Approximate values from a learned model for materials that may not exist:

When a (110)-oriented surface of Sc4AgPd26Pt24 (Pm-3m, No. 221) is calculated with ML-RPBE, the ΔE_COOH* (RPBE) is -0.95 eV.
When a (100)-oriented surface of PdAu2Sn2 (P4/nmm, No. 129) is calculated with ML-DFT (r2SCAN), the work function Φ is 4.57 eV.
We ran ML-DFT (r2SCAN) on Cs5KTi2O7 (Pc) and found that its predicted electronic band gap is 4.02 eV.
We ran ML-DFT (r2SCAN) on CaGe2B2O8 (Pnma, No. 62) and found that its ε(0) is 7.4.
When interstitial Sc in Li2ScAlS4 (C2) is calculated with ML-hybrid DFT (HSE06) (remark: further charges may be stable), the charge-state transition level (+/0) referenced to the VBM is 2.69 eV.
We ran ML-hybrid DFT (HSE06) on CuBiW2S11 (Cmme, No. 67) and found that its predicted electronic band gap is 1.70 eV.
We ran ML-DFT (r2SCAN) on La2Te4SO14 (P-1, No. 2) and found that its effective mass (holes) is 5.9 m₀.
When Ba2GaSbO6 (R-3) is calculated with ML-hybrid DFT (HSE06), the predicted electronic band gap is 2.59 eV.
We ran ML-hybrid DFT (HSE06) on CuHgBe2GaTe5 (P21, No. 4) and found that its predicted electronic band gap is 1.67 eV.
We ran ML-r²SCAN+rVV10 with HSE06 band edges on WB(112) deposited on Ba2ZrO4(001) (remark: this method failed a lab check) and found that its n-SBH is 1.25 eV.
When a (0001)-oriented surface of PtRhTe3 (R-3m, No. 166) is calculated with an ML model of the study of adsorption in HSE06 (starting from r²SCAN's structures), the hybrid-DFT (HSE06) adsorption energy for *O is 2.33 eV.
When CoFeAs4O12 (C2/c, No. 15) is calculated with ML-r²SCAN+U (remark: without LO-TO splitting), the highest phonon wavenumber at q = 0 (without LO–TO splitting) is 938 1/cm.